Surrogate-model predictions

## o-HfO2 [Pca2_1, orthorhombic], Mn incorporated on the Hf sublattice adjacent to N incorporated on the O sublattice
surrogate DFT-HSE06 results
pairing energy (positive means attraction) for Mn_Hf^0 + N_O^3+ -> (Mn_Hf-N_O)^3+: 1.36 eV

## beta-Ga2O3 [C2/m, monoclinic], Fe incorporated on the Ga sublattice adjacent to Te incorporated on the O sublattice
estimated DFT-HSE06 results
pairing energy (positive means attraction) for neutral pair from neutral constituents: 0.18 eV

## 3C-SiC, Al incorporated on the Si sublattice adjacent to P incorporated on the C sublattice
ML-predicted DFT-HSE06 results
pairing energy (positive means attraction) for Al_Si^- + P_C^+ -> (Al_Si-P_C)^0: 0.52 eV

## wurtzite AlN, Cd incorporated on the Al sublattice adjacent to Ga incorporated on the Al sublattice
estimated DFT-HSE06 results
pairing energy (positive means attraction) for Cd_Al^+ + Ga_Al^0 -> (Cd_Al-Ga_Al)^+: 0.04 eV

## c-Si, substitutional Al adjacent to Mn at an interstitial site
ML-estimated DFT-HSE06 results
pairing energy (positive means attraction) for Fermi energy at mid-gap: 1.04 eV

## HfZrO4 [Pc], Li on Zr's site next to Mg on Zr's site, an ordered alloy
ML-predicted DFT-HSE06 results
pairing energy (positive means attraction) for neutral pair from neutral constituents: 1.54 eV

## rhombohedral AlLaO3 [R-3c, rhombohedral], Be incorporated on the La sublattice adjacent to Nb incorporated on the La sublattice
ML-estimated DFT-HSE06 results
pairing energy (positive means attraction) for Be_La^0 + Nb_La^2+ -> (Be_La-Nb_La)^2+: 0.5 eV

## wurtzite ZnO, B incorporated on the Zn sublattice adjacent to B incorporated on the Zn sublattice
ML-DFT-HSE06 results
pairing energy (positive means attraction) for neutral pair from neutral constituents: -0.13 eV

## alpha-Al2O3 [R-3c], interstitial H next to interstitial vanadium (V, which isn't a vacancy)
estimated DFT-HSE06 results
pairing energy (positive means attraction) for H_i^- + vanadium_i^- -> (H_i-vanadium_i)^2-: 0.48 eV

## cubic GaAs, Be incorporated on the Ga sublattice adjacent to C at an interstitial site
ML-estimated DFT-HSE06 results
pairing energy (positive means attraction) for Fermi energy at the conduction band edge: 0.28 eV

## sinoite (Si2N2O), Li incorporated on the Si sublattice adjacent to Ta incorporated on the Si sublattice
ML-DFT-HSE06 results
pairing energy (positive means attraction) for neutral pair from neutral constituents: 4.79 eV

## ZnGaInO4 [P2/m, monoclinic], As incorporated on the Ga sublattice adjacent to Sc incorporated on the In sublattice, alloy with ordered site occupancy
ML-predicted DFT-HSE06 results
pairing energy (positive means attraction) for As_Ga^0 + Sc_In^0 -> (As_Ga-Sc_In)^0: 0.06 eV

## zinc-blende InP [F-43m], Ba on In's site next to interstitial Cl
surrogate DFT-HSE06 results
pairing energy (positive means attraction) for neutral pair from neutral constituents: 1.41 eV

## wurtzite GaN [P63mc], vacancy of N next to interstitial Be
ML-estimated DFT-HSE06 results
pairing energy (positive means attraction) for V_N^+ + Be_i^2+ -> (V_N-Be_i)^3+: -0.49 eV

## alpha-quartz SiO2 [P3_221, trigonal], As incorporated on the Si sublattice adjacent to Hf incorporated on the Si sublattice
ML-predicted DFT-HSE06 results
pairing energy (positive means attraction) for As_Si^- + Hf_Si^0 -> (As_Si-Hf_Si)^-: 0.81 eV

## cubic BN, In incorporated on the B sublattice adjacent to Mg incorporated on the B sublattice
ML-estimated DFT-HSE06 results
pairing energy (positive means attraction) for neutral pair from neutral constituents: 0.58 eV

## β-Si3N4 [P63/m], Li on Si's site next to interstitial H
ML-DFT-HSE06 results
pairing energy (positive means attraction) for Li_Si^0 + H_i^+ -> (Li_Si-H_i)^+: 1.27 eV

## zircon-type HfSiO4, K incorporated on the Hf sublattice adjacent to Sn incorporated on the Si sublattice
estimated DFT-HSE06 results
pairing energy (positive means attraction) for K_Hf^- + Sn_Si^0 -> (K_Hf-Sn_Si)^-: 0.32 eV

## 2H-MoS2 [P6_3/mmc, hexagonal], Hf incorporated on the Mo sublattice adjacent to a Mo vacancy
ML-estimated DFT-HSE06 results
pairing energy (positive means attraction) for Fermi energy at the valence band edge: 1.09 eV

## hexagonal La2O3 [P-3m1], Br on O's site next to a vacancy of La
surrogate DFT-HSE06 results
pairing energy (positive means attraction) for neutral pair from neutral constituents: 5.97 eV

## bixbyite In2O3 [Ia-3], Zr on In's site next to interstitial vanadium (V, which isn't a vacancy)
ML-DFT-HSE06 results
pairing energy (positive means attraction) for Zr_In^+ + vanadium_i^2+ -> (Zr_In-vanadium_i)^3+: -0.73 eV

## zinc-blende GaP [F-43m], Be on Ga's site next to Be on Ga's site
ML-estimated DFT-HSE06 results
pairing energy (positive means attraction) for neutral pair from neutral constituents: -0.4 eV

## diamond-cubic Ge [Fd-3m], interstitial O next to interstitial O
surrogate DFT-HSE06 results
pairing energy (positive means attraction) for Fermi energy at the valence band edge: 0.6 eV

## rock-salt MgO, In incorporated on the Mg sublattice adjacent to Na at an interstitial site
ML-DFT-HSE06 results
pairing energy (positive means attraction) for In_Mg^0 + Na_i^+ -> (In_Mg-Na_i)^+: 0.07 eV

## monoclinic ZrO2 [P2_1/c, monoclinic], F incorporated on the O sublattice adjacent to P incorporated on the O sublattice
ML-predicted DFT-HSE06 results
pairing energy (positive means attraction) for F_O^+ + P_O^+ -> (F_O-P_O)^2+: 0.14 eV

## CuAu-I ordered InGaAs2 [P-4m2], Sc on In's site next to Si on Ga's site, an ordered alloy
estimated DFT-HSE06 results
pairing energy (positive means attraction) for Sc_In^0 + Si_Ga^+ -> (Sc_In-Si_Ga)^+: -0.02 eV

## rutile TiO2, Cl incorporated on the O sublattice adjacent to Ni incorporated on the Ti sublattice
estimated DFT-HSE06 results
pairing energy (positive means attraction) for Fermi level at the host's own trapped hole's level: 0.6 eV

## zinc-blende ZnS [F-43m, cubic], Ga incorporated on the Zn sublattice adjacent to Sc incorporated on the Zn sublattice
estimated DFT-HSE06 results
pairing energy (positive means attraction) for Ga_Zn^- + Sc_Zn^+ -> (Ga_Zn-Sc_Zn)^0: 0.68 eV

## 2H-WS2 [P63/mmc], C on S's site next to Mo on W's site
estimated DFT-HSE06 results
pairing energy (positive means attraction) for Fermi energy at the valence band edge: -0.06 eV